Machine-learning estimates, not calculations

rhombohedral perovskite LaAlO₃, complex of nitrogen on the oxygen site and scandium on the lanthanum site | ML-estimated HSE (remark: shallow levels aren't counted) | transition level above valence band (+5/+4): 0.15 eV
zincblende Si₀.₅Ge₀.₅ [F4̄3m, no. 216], complex of phosphorus on the germanium site and vanadium on the germanium site, an ordered alloy | estimated HSE | binding energy (positive if they attract) (P_Ge(+1) + vanadium_Ge(-1) → P_Ge–vanadium_Ge(0)): 0.43 eV